Properties predicted by machine learning for possibly hypothetical materials.

Task: estimate the ML-r²SCAN, quasi-harmonic to first order result for tetragonal CS (I4<sub>1</sub>md, tetragonal).
Answer: mean linear thermal expansion at 300 K by r2SCAN 21.3 10⁻⁶/K

Task: estimate the ML-r²SCAN+rVV10 result for triclinic NaH<sub>4</sub>IO<sub>6</sub>·H<sub>2</sub>O (P-1, triclinic).
Answer: hole mass 15.2 m_e

Task: estimate the ML-r²SCAN+rVV10 result for amorphous Pb57Hf43 oxide (remark: a learned potential made the glass).
Answer: formation energy -2.51 eV/atom

Task: estimate the ML-r²SCAN result for the Ta<sub>3</sub>Si–amorphous ZrO<sub>2</sub> interface (remark: a learned potential made the glass).
Answer: unrelaxed work of separation 2.90 J/m²

Q: What does ML-r²SCAN give for the (112) surface of In2GaSb3 (I-4m2)?
A: The surface energy is 0.47 J/m2.

Task: estimate the ML model of a learned potential result for non-crystalline Bi<sub>0.16</sub>Ge<sub>0.09</sub>As<sub>0.28</sub>Te<sub>0.33</sub>Se<sub>0.14</sub>.
Answer: density 5.26 g/cm³

Task: estimate the ML-r²SCAN result for monoclinic Ca<sub>2</sub>PdSn<sub>2</sub> (C2/m, monoclinic).
Answer: estimated band gap 0.00 eV

Q: What does ML-r²SCAN give for tetragonal CsGaRh(103) (I4mm, tetragonal)?
A: The surface energy is 0.30 J/m2.

Task: estimate the ML-r²SCAN result for copper in gold at 650 K.
Answer: free energy of segregation to grain boundaries -0.15 eV

Q: What does an ML model of a learned potential give for amorphous As8Sb2Si4S86?
A: The density is 2.20 g/cm³.

Q: What does ML-r²SCAN+rVV10 give for Fm-3m K2Se(110) on P63mc ZnO(10-10) (remark: this method failed a lab check)?
A: The work of separation is 0.87 J/m².

Task: estimate the ML-r²SCAN result for the crystalline AgZrN<sub>2</sub>–amorphous ZrO<sub>2</sub> interface (remark: a learned potential made the glass; this method failed a lab check).
Answer: effective work function 4.02 eV